Machine-learning estimates, not calculations

- β-Ga2O3, nearest-neighbour configuration of the Sn-on-Ga substitution and substitutional Ba on the Ga site: ML-estimated HSE06 stabilization energy of the pair in Ba_Ga(0) + Sn_Ga(+1) → Ba_Ga–Sn_Ga(+1) 0.11 eV
- silicon-I, vanadium interstitial next to the chromium interstitial: ML-HSE06 hybrid DFT binding energy of the complex (EF = Ev + Eg/2, isolated defects minus complex) 0.62 eV
- alpha-GaN, Hf_Ga-Ta_Ga pair: surrogate HSE06 pair binding energy (Hf_Ga(+1) + Ta_Ga(0) → Hf_Ga–Ta_Ga(+1)) 0.39 eV
- wurtzite AlN (P63mc), complex of a C atom occupying an Al site and Sc at an Al site: ML-HSE06 binding energy at E_F = the valence band's top 0.47 eV
- α-Al2O3, Zn_Al substitution paired with an O interstitial: surrogate HSE06 energy gain upon Zn_Al(0) + O_i(+1) → Zn_Al–O_i(+1) 0.77 eV
- 4H-SiC, Cu at an interstitial site with a single Sb atom replacing Si as its nearest neighbour: ML-HSE06 energy lowering upon pairing, Sb_Si(+1) + Cu_i(-1) → Sb_Si–Cu_i(0) 0.7 eV
- HfO2 (Pca21), complex of S replacing an O atom and a W atom occupying a Hf site: ML-estimated HSE06 binding energy for E_F pinned at the host's own trapped hole's level -1.92 eV
- monoclinic ZrO2, extra, interstitial lithium atom beside substitutional strontium on the zirconium sublattice: surrogate HSE06 binding energy for E_F pinned at the conduction band's bottom 0.35 eV
- cubic BN, Ni interstitial and the Sc_B substitutional defect on neighbouring sites: estimated HSE06 stabilization energy of the pair in Sc_B(0) + Ni_i(0) → Sc_B–Ni_i(0) 0.7 eV